Task: estimate the ML-r²SCAN result for Rh3AgGa2 (space group Cmmm).
Answer: ρλ 12 ×10⁻¹⁶ Ω m²

Task: estimate the ML-r²SCAN result for YMgAuTh (space group Pmmm).
Answer: ρλ 17 ×10⁻¹⁶ Ω m²

Q: What does ML-r²SCAN give for Ba3In6Ga7FeRh2 (space group I4/mmm)?
A: The ρλ is 30 ×10⁻¹⁶ Ω m².

Q: What does ML-r²SCAN give for Mn3CoGe2 (space group P-6m2)?
A: The ρλ is 17 ×10⁻¹⁶ Ω m².

Q: What does ML-r²SCAN give for Eu5Ge3O12F (space group P-1)?
A: The ρλ is 160 ×10⁻¹⁶ Ω m².

Q: What does ML-r²SCAN give for YPt2Al3 (space group Cmcm)?
A: The ρλ is 20 ×10⁻¹⁶ Ω m².

Task: estimate the ML-r²SCAN result for RuNi2 (space group Cmcm).
Answer: ρλ 8 ×10⁻¹⁶ Ω m²

Q: What does ML-r²SCAN give for La2Mg6Ag3Sn3 (space group Amm2)?
A: The ρλ is 35 ×10⁻¹⁶ Ω m².

Q: What does ML-r²SCAN give for VCr2Cu4Ni (space group Amm2)?
A: The ρλ is 20 ×10⁻¹⁶ Ω m².

Task: estimate the ML-r²SCAN result for LaNi2Al9 (space group P4/nmm).
Answer: ρλ 20 ×10⁻¹⁶ Ω m²

Task: estimate the ML-r²SCAN+rVV10 result for GeSe (space group P-3m1).
Answer: ρλ 386 ×10⁻¹⁶ Ω m²

Q: What does ML-r²SCAN give for Ca6Ga5Mg (space group Immm)?
A: The ρλ is 14 ×10⁻¹⁶ Ω m².

Q: What does ML-r²SCAN give for Pt2Ir6Al (space group C2/m)?
A: The ρλ is 10 ×10⁻¹⁶ Ω m².

Q: What does ML-r²SCAN give for CaPtAl (space group Pnma)?
A: The ρλ is 16 ×10⁻¹⁶ Ω m².

Task: estimate the ML-r²SCAN result for Al7O4 (space group C2/m).
Answer: ρλ 30 ×10⁻¹⁶ Ω m²

Task: estimate the ML-r²SCAN result for Pd5NiBi (space group P4/mmm).
Answer: ρλ 16 ×10⁻¹⁶ Ω m²

Q: What does ML-r²SCAN give for Sc5Co4Pt (space group P4/mmm)?
A: The ρλ is 17 ×10⁻¹⁶ Ω m².

Q: What does ML-r²SCAN give for Ca3Y2NbN6 (space group C2/m)?
A: The ρλ is 24 ×10⁻¹⁶ Ω m².

Q: What does ML-r²SCAN+rVV10 give for Be2ZnSnN (space group P2_1/m)?
A: The ρλ is 19 ×10⁻¹⁶ Ω m².

Task: estimate the ML-r²SCAN result for Al3V4Ga3Fe12Si7Ge3 (space group P4/nmm).
Answer: ρλ 37 ×10⁻¹⁶ Ω m²

Task: estimate the ML-r²SCAN+rVV10 result for Ti5ZnSb2 (space group I4/mcm).
Answer: ρλ 22 ×10⁻¹⁶ Ω m²

Q: What does ML-r²SCAN give for CaMg2MnPd2Se2 (space group Pm)?
A: The ρλ is 55 ×10⁻¹⁶ Ω m².

Task: estimate the ML-r²SCAN result for PdCu3Zn (space group C2/m).
Answer: ρλ 9 ×10⁻¹⁶ Ω m²

Q: What does ML-r²SCAN give for Ca2Pd2Sn (space group Fdd2)?
A: The ρλ is 86 ×10⁻¹⁶ Ω m².